Calculated results with some random noise added

compound, symmetry, case, functional, remark, result
4H-carborundum, P6_3mc, vanadium dopant on a silicon site complexed with a fluorine interstitial defect, approximate hybrid DFT (HSE06), -, pairing energy for neutral pair from neutral constituents (energy cost of separating the pair) 1.81 eV
monoclinic hafnium dioxide, -, vacancy-lithium pair (V_Hf–Li_i), approximate hybrid DFT (HSE06), the host may rearrange around v_Hf–Li_i(0); the host may rearrange around v_Hf(0), pairing energy for neutral pair from neutral constituents (energy cost of separating the pair) 6 eV
alpha-Al2O3, R-3c, Mg on Al's site next to a vacancy of O, approximate hybrid DFT (HSE06), -, pairing energy for Mg_Al′ + V_O^{••} ⇌ (Mg_Al-V_O)^{•} (energy cost of separating the pair) 1.45 eV
beta-Ga2O3, C2/m, N on O's site next to Zn on Ga's site, approximate hybrid DFT (HSE06), -, pairing energy for N_O^{×} + Zn_Ga′ ⇌ (N_O-Zn_Ga)′ (energy cost of separating the pair) -0.08 eV
wurtzite GaN, P63mc, Li on Ga's site next to a vacancy of N, approximate hybrid DFT (HSE06), -, "pairing energy for n-type limit, EF = Ec (energy cost of separating the pair) 1.65 eV"
baddeleyite (zirconium oxide), -, carbon-yttrium pair (C_O–Y_Zr), approximate hybrid DFT (HSE06), the host may rearrange around C_O(+4), pairing energy for C_O^{••••} + Y_Zr′ ⇌ (C_O-Y_Zr)^{•••} (energy cost of separating the pair) 1.3 eV